Provenance: each value below was estimated by a machine-learned model emulating the named method, and none was calculated or measured. Some random noise has been added.

Estimated DFT-HSE06 | a pair of adjacent defects in ML MoS$_2$ comprising the Zn-on-Mo substitution and As occupying one S site | pair dissociation energy (energy needed to split the neutral pair into isolated neutral defects) | 0.9 eV
The estimated DFT-HSE06 number for the binding energy (separated minus paired, all defects neutral) of a single Li adatom and a single S vacancy in adjacent positions in the ML WS$_2$ lattice is about 1.5 eV.
In estimated DFT-HSE06, the binding energy (neutral defects, energy released on pairing) associated with the Niᵢ-Coᵢ associate in zirconium(IV) silicate (ZrSiO₄) (I4₁/amd) is 1.4 eV.
Result for Mg on Ga's site next to interstitial Al in zinc-blende GaSb (F-43m), estimated DFT-HSE06 level, binding energy of the complex for neutral defects (positive means attraction): 1.25 eV.
With the estimated DFT-HSE06 functional, the binding energy for neutral defects (positive = bound) for the Sn_Ti-As_Ti complex in rutile TiO2 (#136) works out to 0.5 eV.
Based on estimated DFT-HSE06, the binding energy (positive if they attract) (between neutral defects) for P at the B position paired with Si at the B position (P_B–Si_B) in BN (F-43m, #216) is estimated at 1.2 eV.
Property: E_bind (neutral defects, positive = bound); system: Te-site O neighboring Te-site P (OTe–PTe) in zinc-blende cadmium(II) telluride (F-43m, No. 216); estimated DFT-HSE06 value: 0.1 eV.
With estimated DFT-HSE06, the association energy (positive = bound) for neutral defects for a vacancy of As next to In on Ga's site in zinc-blende GaAs (F-43m) is 1.0 eV.
Note that the estimated DFT-HSE06 pair binding energy (energy cost of separating the pair) for neutral defects for aluminum at an interstitial site neighboring gold at an interstitial site in zinc-blende gallium(III) antimonide is about 0.48 eV.
Estimated DFT-HSE06 puts the pairing energy for neutral pair from neutral constituents (positive means attraction) for Ti on Al's site next to interstitial B in zinc-blende AlAs (F-43m) at 1.56 eV.
The estimated DFT-HSE06 functional places the binding energy (neutral pair from neutral constituents, energy released on pairing) for a complex of a vacant O site and a Si-on-O substitution in HZO (Pc, ordered alloy phase) at 2.4 eV.
What does estimated DFT-HSE06 give for the pair binding energy (neutral charge states, negative if unbound) of Pt on the Mo sublattice as a nearest neighbour of the Zr-on-Mo substitution in ML MoS$_2$? 1.0 eV.
